Rough figures, taken from calculations and perturbed at random

Formula & Space group & Case & Method & Result \\
\hline
alpha-quartz GeO2 & P3121 & nearest-neighbor pair of substitutional N on the O sublattice and a N_O substitution & approximate HSE06 & binding energy for N_O(0) + N_O(+1) → N_O–N_O(+1) 2.9 eV \\
CuAu-I ordered InGaAs2 & - & complex of Sn substituting for In and the Te-on-As substitution at nearest-neighbour separation, an ordered alloy & approximate HSE06 & binding energy (Fermi level at the valence band's top) -0.59 eV \\